Surrogate-model predictions

Within ML-estimated HSE06, a vacancy of Zr next to interstitial C in monoclinic ZrO2 (space group P21/c) is found to have an association energy (energy released on pairing) for (V_Zr-Cᵢ)³⁻ formed from V_Zr⁴⁻ + Cᵢ⁺ of 3.3 eV. Within ML-HSE06, the (Oᵢ + Cu_Hf) complex in baddeleyite-type hafnium(IV) oxide (remark: shallow levels aren't counted) is found to have a (2-/4-) level relative to the valence band maximum of 2.99 eV.